Lu(BrCO2)3 (space group No. 160) by ML-r2SCAN meta-GGA => low-frequency dielectric constant 5.31
La2MgGeO6 (space group P21/c) by ML-HSE06 hybrid DFT => low-frequency dielectric constant 22.7
Sc2TiO5 (space group P21/c) by ML-HSE06 hybrid DFT => low-frequency dielectric constant 20.2
Ca2MgAs2 (space group No. 36) by ML-r2SCAN and r2SCAN+rVV10 => low-frequency dielectric constant 14.5
Sr3Ga2O6 (space group No. 139) by ML-HSE06 hybrid DFT => low-frequency dielectric constant 15.3
ScAlSe3 (space group No. 40) by ML-r2SCAN and r2SCAN+rVV10 => low-frequency dielectric constant 10.4
Au2ZnF4 (space group No. 8) by ML-r2SCAN meta-GGA => low-frequency dielectric constant 8.5
CuGaOS (space group No. 9) by ML-r2SCAN meta-GGA => low-frequency dielectric constant 10.8
Sn4BSbS7 (space group No. 14) by ML-PBEsol+U => low-frequency dielectric constant 31.3
CsCd4P3 (space group No. 123) by ML-HSEsol => low-frequency dielectric constant 20.0
Mn3O4 (manganese(II,III) oxide) (space group No. 57) by ML-r2SCAN+U and HSE06 => low-frequency dielectric constant 18.6
Pb2SbF7 (space group No. 9) by ML-r2SCAN meta-GGA => low-frequency dielectric constant 25.6
CdPt3O6 (space group No. 65) by ML-HSE06 hybrid DFT => low-frequency dielectric constant 12.2
Cs4Rb2Tc3I12Br6 (space group P321) by ML-r2SCAN+rVV10 and HSE06 => low-frequency dielectric constant 6.35
Zn3CoSe4 (space group P-1) by ML-r2SCAN meta-GGA => low-frequency dielectric constant 9.9
Ge3As2O9 (space group No. 194) by ML-r2SCAN and r2SCAN+rVV10 => low-frequency dielectric constant 6.41